K2NaGa0.97Cr0.03F6 (RT): ML-estimated highest Γ-point phonon frequency = 532 cm⁻¹